Within ML-RPBE, a (010)-oriented Au6Mo9TaMg5N10 surface [Pmn21] is found to have an adsorption energy of C by RPBE of 3.84 eV.
Within ML-RPBE, the (111) surface of AgIrO3 [Pn-3] is found to have an adsorption energy of N by RPBE of 0.82 eV.
Within an ML model of the study of adsorption in HSE06+D4 (starting from r²SCAN's structures), the (02-21) surface of SrMnP2 [R-3m] is found to have an adsorption energy of H by HSE06+D4 of -0.32 eV.
a (211)-oriented AlSrO3 surface [Pm-3m] was studied in ML-RPBE, where its adsorption energy of S by RPBE equals -0.24 eV.
Within ML-RPBE, a (100)-oriented Rb15Al27GaSi3Ge6Bi2 surface [C2] is found to have an adsorption energy of C by RPBE of 3.33 eV.
Within an ML model of the study of adsorption in HSE06 (starting from r²SCAN's structures), a (021)-oriented Pd2IrGa2In5 surface [Pm] is found to have an adsorption energy of Cl by HSE06 of -1.08 eV.
a (210)-oriented InNi3N surface [Pm-3m] was studied in ML-r²SCAN, where its adsorption energy of F by r2SCAN equals -0.80 eV.
a (210)-oriented RuScP surface [Pnma] was studied in ML-RPBE, where its adsorption energy of H by RPBE equals -0.77 eV.
a (001)-oriented Mn2Y2Ge2C surface [C2/m] was studied in an ML model of the study of adsorption in HSE06 (starting from r²SCAN+rVV10's structures), where its adsorption energy of O by HSE06 equals -1.06 eV.
The (0001) surface of SrCu3S3 [P63/m] was studied in an ML model of the study of adsorption in HSE06 (starting from r²SCAN's structures), where its adsorption energy of H by HSE06 equals -0.50 eV.
a (010)-oriented PtCuNbTa surface [Cmcm] was studied in ML-RPBE, where its adsorption energy of H by RPBE equals -0.33 eV.
a (100)-oriented BiAc surface [Fm-3m] was studied in ML-r²SCAN, where its adsorption energy of S by r2SCAN equals -0.91 eV.